Estimates, from a fitted model

Columns: ML-estimated average volume per atom [Å³]; ML-estimated melting temperature [K]
Cs2GeSe3, 37.7 899
Cl₂H₃NS₅Se₅, 21.1 388
Ba₂O₂SSeZn₂, 20.8 1509
Tm3SnO, 20.9 2059
Cr₄.₆Sc₀.₄B₃, 9.96 2115
Mo₃O₁₂Pr₂, 15.18 1396
H₂LiO₅VZn, 10.76 868
Fe₂Li, 12.95 1099
NaNd₂O₆Rh, 12.74 1665
KGaSnS4, 27.1 1028
NdIn2Pt, 22.6 1568
Al5Ce2Rb, 25.0 1351
OSi₂V₂, 12.34 1859
Sm₀.₂Y₀.₈Ni₂, 15.58 1472
C₄F₆H₆MgN₂Sb, 11.39 469
Cr₂Gd₂LiO₁₄Te₂, 12.83 1529
Mn₆NdP₆ (No. 191), 14.27 1574
BaO₇P₂Rb₂, 16.77 1325
Ca₂Na₃O₆S, 13.22 1426
EuZn₂, 23.0 966
CoMoO₆Se (No. 18), 12.91 962
BaVZnTe9S2, 30.5 942
CsMo₂O₁₂P₃, 14.30 1271
Ti4SiO2, 12.39 2204